Within ML-r²SCAN+rVV10 with HSE06 band edges, Sr vacancy in SrNb2S4 in Pbcm (in the growth that favours it most) (remark: further charges may be stable) is found to have a defect formation energy E^f for a mid-gap Fermi level of -0.04 eV.
V2WO7 in P21/c was studied in ML-r²SCAN+U, where its predicted bandgap equals 0.63 eV.
P6₃/mmc CaIn₂P₂(0001) deposited on F4̄3m VFeSb(110) was studied in ML-r²SCAN+rVV10 with HSE06 band edges, where its barrier height for holes going from CaIn₂P₂ to VFeSb equals 0.62 eV.
amorphous gallium-antimony-tellurium-selenium (23 at.% Ga, 28 at.% Sb, 29 at.% Te and 20 at.% Se) was studied in ML-r²SCAN (remark: a learned potential made the glass), where its low-frequency dielectric constant equals 25.3.
Within ML-r²SCAN, a-Nb₁₃La₁₂.₆Ti₇.₇O₆₆.₇ (remark: a learned potential made the glass) is found to have a low-frequency dielectric constant of 24.2.
The Pt–Si antisite pair in La₄Si₅As₅Pt₆ in Cm (charge: 0) was studied in ML-r²SCAN, where its total energy change on exchanging the positions of two nearby atoms equals 1.51 eV.
The (110) surface of In2TiO5 in Pnma was studied in ML-r²SCAN+U, where its ionization potential equals 6.80 eV.
The (112̄0) face of NiPt₃Al₆ in P3m1 was studied in ML-r²SCAN, where its work function Φ equals 4.72 eV.
Within ML-r²SCAN+rVV10 with HSE06 band edges, the interface between Zn(0001) and Sc₂Si₂O₇(110) is found to have an n-SBH of 1.71 eV.
Within ML-r²SCAN+rVV10 with HSE06 band edges, F4̄3m ZnTe(111)B deposited on Fm3̄m Mg₂Si(111) is found to have a barrier height for holes going from ZnTe to Mg₂Si of -0.70 eV.
Within ML-r²SCAN+rVV10, CaCu₂GeSe₄ in P1 is found to have a predicted bandgap of 0.88 eV.
Ti₄NiN₃ in P6₃/mmc was studied in ML-r²SCAN, where its predicted bandgap equals 0.00 eV.